ML-r2SCAN meta-GGA predicts that GaSc$_{3}$O$_{6}$ (Cmc2$_{1}$) has an electron effective mass along [001] of 2.3 m0.
ML-r2SCAN+rVV10 gives Cs2PuO2F4 (C2/m) an electron effective mass along [001] of 20 m0.
ML-r2SCAN meta-GGA gives BiAmRbFrO$_{4}$ (R$\bar{3}$m) an electron effective mass along [001] of 8 m0.
ML-r2SCAN meta-GGA predicts that AgRb$_{2}$KF$_{4}$ (Cmcm) has an electron effective mass along [001] of 0.7 m0.
ML-r2SCAN meta-GGA gives Sr2MoO5 (Pnma) an electron effective mass along [001] of 7 m0.
ML-r2SCAN+rVV10 predicts that C4H5N3 (Cmc21) has an electron effective mass along [001] of 2.6 m0.
ML-r2SCAN+rVV10 gives RbI$_{2}$ (I4/mmm) an electron effective mass along [001] of 0.24 m0.
ML-r2SCAN+rVV10 gives ZnCaBaTe$_{3}$ (Cmcm) an electron effective mass along [001] of 0.8 m0.